Estimated by a model fitted to DFT

zinc-blende gallium antimonide, nearest-neighbor O_Sb–Gaᵢ pair
functional: surrogate hybrid DFT (HSE06)
complex binding energy (> 0 is attractive) for Fermi level at the conduction band minimum: 1.55 eV

wurtzite gallium(III) nitride, nearest-neighbor Ag_Ga–Liᵢ pair
functional: ML-hybrid DFT (HSE06)
complex binding energy (> 0 is attractive) for neutral defects: 3.16 eV

diamond cubic silicon, nearest-neighbor Coᵢ–Niᵢ pair
functional: ML-hybrid DFT (HSE06)
complex binding energy (> 0 is attractive) for Coᵢ• + Niᵢ× → (Coᵢ-Niᵢ)•: 0.11 eV

antiferrodistortive STO, nearest-neighbor Re_Sr–Sn_Ti pair
functional: surrogate hybrid DFT (HSE06)
complex binding energy (> 0 is attractive) for Re_Sr•••• + Sn_Ti× → (Re_Sr-Sn_Ti)••••: 0.01 eV

3C-SiC [F-43m], vacancy of C next to interstitial Co
functional: estimated hybrid DFT (HSE06)
complex binding energy (> 0 is attractive) for V_C× + Coᵢ• + e⁻ → (V_C-Coᵢ)×: 2.05 eV

cubic scandia [Ia3̄, no. 206], nearest-neighbor B_Sc–Si_Sc pair
functional: surrogate hybrid DFT (HSE06)
complex binding energy (> 0 is attractive) for B_Sc• + Si_Sc• → (B_Sc-Si_Sc)••: 0.61 eV

2H-tungsten disulphide, nearest-neighbor Re_W–Sb_W pair
functional: estimated hybrid DFT (HSE06)
complex binding energy (> 0 is attractive) for Re_W• + Sb_W′ → (Re_W-Sb_W)×: 0.41 eV

molybdenite (molybdenum disulphide) [P6₃/mmc, no. 194], nearest-neighbor Mg_Mo–Mo_S pair
functional: estimated hybrid DFT (HSE06)
complex binding energy (> 0 is attractive) for Mg_Mo× + Mo_S• → (Mg_Mo-Mo_S)•: 1.63 eV